Machine-learning estimates, not calculations

At the surrogate DFT-HSE06 level, a zirconium dopant on an indium site adjacent to a chlorine interstitial in CuAu-I ordered In0.5Ga0.5As (alloy in an ordered configuration) (remark: shallow levels aren't counted) shows a transition level (+2/0) above E_v of 0.18 eV.